Machine-learning estimates for real and hypothetical materials.

According to ML-r²SCAN+rVV10 with HSE06 band edges, aluminum at the hafnium position (Al_Hf) in rhombohedral ordered Hf0.75Zr0.25S2 (space group R-3m, #166) (remark: further charges may be stable) has a (0/−) charge transition level above the VBM of 0.2 eV.

At the ML-r²SCAN+rVV10 with HSE06 band edges level, Li on Cd's site in CdSnSbP (space group Cc) (remark: further charges may be stable) shows a (0/−) charge transition level above the VBM of 0.0 eV.

According to ML-r²SCAN with HSE06 band edges, a lanthanum vacancy (V_La) in trigonal CaLa2Al2TiO9 (space group P3c1, #158) (remark: further charges may be stable) has a (0/−) charge transition level above the VBM of 0.8 eV.

At the ML-r²SCAN+rVV10 with HSE06 band edges level, Sr on Rb's site in RbCuUSe3 (space group Cmcm) (remark: further charges may be stable) shows a (0/−) charge transition level above the VBM of 2.0 eV.

According to ML-r²SCAN+rVV10 with HSE06 band edges, In on Au's site in Au2(SO3)2(SO4) (space group Cmc21) (remark: further charges may be stable) has a (0/−) charge transition level above the VBM of 2.7 eV.

According to ML-hybrid DFT (HSE06), magnesium at the antimony position (Mg_Sb) in cubic ordered InSb0.25P0.75 (space group P-43m, #215) (remark: further charges may be stable) has a (0/−) charge transition level above the VBM of 0.4 eV.

At the ML-r²SCAN with HSE06 band edges level, calcium at the lanthanum position (Ca_La) in orthorhombic La2(SeO3)3 (lanthanum(III) selenite) (space group Pnma, #62) (remark: further charges may be stable) shows a (0/−) charge transition level above the VBM of 1.0 eV.

According to ML-DD-RSH-CAM, a nitrogen vacancy (V_N) in trigonal Si3N4 (trisilicon tetranitride) (space group P31c, #159) (remark: further charges may be stable) has a (0/−) charge transition level above the VBM of 3.9 eV.